{"compound": "AgCu2Se4", "space_group": "I41/a", "method": "ML-r2SCAN", "ε″ (interband, 3 eV)": 6.71}
{"compound": "Zr5AuAl4", "space_group": "P4/mmm", "method": "ML-r2SCAN", "ε″ (interband, 3 eV)": 14.2}
{"compound": "Y3Ga", "space_group": "Pm-3m", "method": "ML-r2SCAN", "ε″ (interband, 3 eV)": 9.0}
{"compound": "PdPtAuSn", "space_group": "I-4m2", "method": "ML-r2SCAN", "ε″ (interband, 3 eV)": 11.2}
{"compound": "Cu6Al", "space_group": "R3", "method": "ML-r2SCAN", "ε″ (interband, 3 eV)": 7.64}
{"compound": "Ir4Ge", "space_group": "Immm", "method": "ML-r2SCAN", "ε″ (interband, 3 eV)": 22.3}
{"compound": "Zr4AuZn5", "space_group": "P4/mmm", "method": "ML-r2SCAN", "ε″ (interband, 3 eV)": 14.1}
{"compound": "RhSnS3", "space_group": "P21/m", "method": "ML-r2SCAN+rVV10", "ε″ (interband, 3 eV)": 11.8}
{"compound": "Y3Al15Zn30Ir7", "space_group": "I4/mmm", "method": "ML-r2SCAN", "ε″ (interband, 3 eV)": 17.5}
{"compound": "YGaAu", "space_group": "P-62m", "method": "ML-r2SCAN", "ε″ (interband, 3 eV)": 15.7}
{"compound": "YCu9In2", "space_group": "R-3m", "method": "ML-r2SCAN", "ε″ (interband, 3 eV)": 10.1}
{"compound": "Y9In5Co4Ag", "space_group": "P-6m2", "method": "ML-r2SCAN", "ε″ (interband, 3 eV)": 12.1}
{"compound": "Pd4Pt3In", "space_group": "C2/m", "method": "ML-r2SCAN", "ε″ (interband, 3 eV)": 10.8}
{"compound": "Sr3Hf2TiAs6", "space_group": "C2/m", "method": "ML-r2SCAN", "ε″ (interband, 3 eV)": 7.78}
{"compound": "ScIr3H", "space_group": "Pm-3m", "method": "ML-r2SCAN", "ε″ (interband, 3 eV)": 23.6}
{"compound": "PaZn2SnPd", "space_group": "I4mm", "method": "ML-r2SCAN", "ε″ (interband, 3 eV)": 13.4}
{"compound": "Sr2In5Ga3NiHg", "space_group": "P-4m2", "method": "ML-r2SCAN", "ε″ (interband, 3 eV)": 14.8}
{"compound": "Nb3MoC20O16", "space_group": "P-3m1", "method": "ML-r2SCAN", "ε″ (interband, 3 eV)": 1.66}
{"compound": "TaRuRhGa", "space_group": "I-4m2", "method": "ML-r2SCAN", "ε″ (interband, 3 eV)": 27.3}
{"compound": "Ni5Si", "space_group": "Cmmm", "method": "ML-r2SCAN", "ε″ (interband, 3 eV)": 10.6}
{"compound": "Al4In2Pd5Pt3", "space_group": "P3m1", "method": "ML-r2SCAN", "ε″ (interband, 3 eV)": 9.0}
{"compound": "Sr12Ca4Zn2Ge", "space_group": "R-3", "method": "ML-r2SCAN", "ε″ (interband, 3 eV)": 3.08}
{"compound": "Au6Ga2Al", "space_group": "C2/m", "method": "ML-r2SCAN", "ε″ (interband, 3 eV)": 8.9}
{"compound": "SrYMgAg", "space_group": "Imm2", "method": "ML-r2SCAN", "ε″ (interband, 3 eV)": 5.84}